- Cr1 Ni1 Rh6 (space group Cm), V_Cr^× defect, Cr-rich growth conditions: ML-DFT-r2SCAN change in net magnetisation 2.09 μB
- In2IrO6 (space group Pnnm): ML-DFT-r2SCAN mean-field estimate of the ordering temperature 168 K
- La4IrNP2 (space group P2/m): ML-r2SCAN+rVV10 imaginary dielectric function ε2 (interband only) at 1 eV 6.4
- GaB3O6 (space group P21/c): ML-DFT-r2SCAN phonon free energy Fph(600 K) 53 meV atom⁻¹